Neural-network predictions for materials that may not exist (not first-principles results)

V6O5F19 (space group P1), at 300 K | ML-r2SCAN+U | lattice thermal conductivity: 1.5 W/(m K)
FePb₂SbO₆ (space group No. 14), temperature: 300 K | ML-r2SCAN+U | lattice thermal conductivity: 1.6 W/(m K)
gold monosulfide (space group No. 12), temperature: 300 K | ML-r2SCAN+rVV10 | lattice thermal conductivity: 13 W/(m K)
AlCoCa₃O₆ (space group No. 2), temperature: 300 K | ML-r2SCAN+U | lattice thermal conductivity: 6 W/(m K)
Mg₃Ba₉Sb₂Se₂O₁₃ (space group No. 156), temperature: 300 K | ML-r2SCAN | lattice thermal conductivity: 1.6 W/(m K)
LaAl₃B₄O₁₂ (space group No. 155), temperature: 300 K | ML-r2SCAN | lattice thermal conductivity: 10 W/(m K)
HfMg₆S₈ (space group No. 225), temperature: 300 K | ML-r2SCAN | lattice thermal conductivity: 3.4 W/(m K)
CaMg2(PO4)2 (space group P-1), at 300 K | ML-r2SCAN | lattice thermal conductivity: 3.2 W/(m K)